* Al₁₇Ge₃₉Te₄₄ glass (at.%): ML-r2SCAN with HSE06's shift (remark: a learned potential made the glass; this method failed a lab check) estimated Tauc-plot optical bandgap 0.67 eV
* (SiO₂)₀.₅₉₉(HfO₂)₀.₃₃₂(La₂O₃)₀.₀₇ glass: ML-r2SCAN with HSE06's shift (remark: a learned potential made the glass; this method failed a lab check) estimated Tauc-plot optical bandgap 6.21 eV
* Y₄Se₂₈S₆₈ glass (at.%): ML-r2SCAN with HSE06's shift (remark: a learned potential made the glass; this method failed a lab check) estimated Tauc-plot optical bandgap 2.00 eV
* (SiO₂)₀.₅₃₆(MgO)₀.₃₇₂(Al₂O₃)₀.₀₇₇(B₂O₃)₀.₀₁₆ glass: ML-r2SCAN with HSE06's shift (remark: a learned potential made the glass; this method failed a lab check) estimated Tauc-plot optical bandgap 6.07 eV
* (Ta₂O₅)₀.₇₃(Y₂O₃)₀.₂(Nb₂O₅)₀.₀₇ glass: ML-r2SCAN with HSE06's shift (remark: a learned potential made the glass; this method failed a lab check) estimated Tauc-plot optical bandgap 4.63 eV
* amorphous In58Ti19Nb16W7 oxide: ML-r2SCAN with HSE06's shift (remark: a learned potential made the glass; this method failed a lab check) estimated Tauc-plot optical bandgap 3.75 eV
* (SiO₂)₀.₆₇(MgO)₀.₃₃ glass: ML-r2SCAN with HSE06's shift (remark: a learned potential made the glass; this method failed a lab check) estimated Tauc-plot optical bandgap 6.23 eV
* amorphous Ta48Ti41Pb11 oxide: ML-r2SCAN with HSE06's shift (remark: a learned potential made the glass; this method failed a lab check) estimated Tauc-plot optical bandgap 4.13 eV
* SiO₂–Al₂O₃–Y₂O₃ glass (90.7 mol% SiO₂, 7.1 mol% Al₂O₃, 2.2 mol% Y₂O₃): ML-r2SCAN with HSE06's shift (remark: a learned potential made the glass; this method failed a lab check) estimated Tauc-plot optical bandgap 6.90 eV
* amorphous Ge16As10Bi74: ML-r2SCAN with HSE06's shift (remark: a learned potential made the glass; this method failed a lab check) estimated Tauc-plot optical bandgap 0.70 eV
* Si₉Te₇₂Se₁₉ glass (at.%): ML-r2SCAN with HSE06's shift (remark: a learned potential made the glass; this method failed a lab check) estimated Tauc-plot optical bandgap 0.68 eV
* amorphous As21Zn79: ML-r2SCAN with HSE06's shift (remark: a learned potential made the glass; this method failed a lab check) estimated Tauc-plot optical bandgap 1.52 eV